# Output of a DFT surrogate for real and hypothetical materials (not calculations)

When P-3m1 ZrTe2(0001) on F-43m ZnS(110) is calculated with ML-r2SCAN+rVV10 (remark: this method failed a lab check), the work of separation is 0.25 J/m².
We ran ML-r2SCAN+rVV10 on cubic ZnSe(111)A covered by orthorhombic Sr2Ta2O7(010), lattice match 2 (remark: this method failed a lab check) and found that its work of separation is 0.74 J/m².
We ran ML-r2SCAN+rVV10 on tetragonal MnIr(110) covered by hcp Os(0001) (remark: this method failed a lab check) and found that its work of separation is 5.74 J/m².
We ran ML-r2SCAN+rVV10 on P63/mcm Ti5Si3(10-11) on P21/c Pt5Se4(001) (remark: this method failed a lab check) and found that its work of separation is 2.87 J/m².
When cubic Y3Al5O12(110) covered by tetragonal GeO2(100) is calculated with ML-r2SCAN+rVV10 (remark: this method failed a lab check), the work of separation is 1.28 J/m².
We ran ML-r2SCAN+rVV10 on P21/m HfS3(001) on P312 SrGeTeO6(0001) (remark: this method failed a lab check) and found that its work of separation is 0.26 J/m².
When rhombohedral LiRhO2(0001) covered by hexagonal GaS(0001) is calculated with ML-r2SCAN+rVV10 (remark: this method failed a lab check), the work of separation is 0.42 J/m².
We ran ML-r2SCAN+rVV10 on Pnma LaGaO3(110) on P6/mmm YCo5(11-21) (remark: this method failed a lab check) and found that its work of separation is 2.45 J/m².
When chalcopyrite-type CuPN2(110) covered by cubic AlAs(110) is calculated with ML-r2SCAN+rVV10 (remark: this method failed a lab check), the work of separation is 1.40 J/m².
We ran ML-r2SCAN+rVV10 on Pm-3m YPd3(100) on Pca21 PtGeSe(010) (remark: this method failed a lab check) and found that its work of separation is 2.21 J/m².
We ran ML-r2SCAN+rVV10 on tetragonal SnO2(101) covered by zircon-type ZrSiO4(100), lattice match 2 (remark: this method failed a lab check) and found that its work of separation is 1.84 J/m².
We ran ML-r2SCAN+rVV10 on P63/mmc Zr(10-11) on Fd-3m Ge(100) (remark: this method failed a lab check) and found that its work of separation is 3.29 J/m².
When L12 HfIr3(100) covered by cubic FeCo(110), lattice match 3 is calculated with ML-r2SCAN+rVV10 (remark: this method failed a lab check), the work of separation is 5.37 J/m².
We ran ML-r2SCAN+rVV10 on cubic KZnF3(100) covered by tetragonal CuAl2(101), lattice match 3 (remark: this method failed a lab check) and found that its work of separation is 1.04 J/m².
When cubic NaBr(100) covered by fluorite-type HgF2(100) is calculated with ML-r2SCAN+rVV10 (remark: this method failed a lab check), the work of separation is 0.86 J/m².
When tetragonal XeIF7(001) covered by cubic InP(110) is calculated with ML-r2SCAN+rVV10 (remark: this method failed a lab check), the work of separation is 0.77 J/m².